Values estimated by a neural network for real and hypothetical materials.

## Ni₉As₅Cl₅(0 0 1) slab in #85
an ML model of the study of adsorption in HSE06 (starting from r2SCAN's structures) results
ΔE_N* (HSE06): 2.23 eV

## Cs₂Rb₂LaGdS₉ in #20, at a temperature of 300 K
ML-r2SCAN+rVV10 results
lattice contribution to thermal conductivity in the isotopically pure limit: 0.89 W/(m K)

## CaNi₆Sn₄ in #187
ML-r2SCAN, quasi-harmonic to first order results
mean linear thermal expansion coefficient at 300 K from r2SCAN: 14.1 ×10⁻⁶ K⁻¹

## Sn₄SeO in #14
ML-r2SCAN, quasi-harmonic to first order results
mean linear thermal expansion coefficient at 300 K from r2SCAN: 14.9 ×10⁻⁶ K⁻¹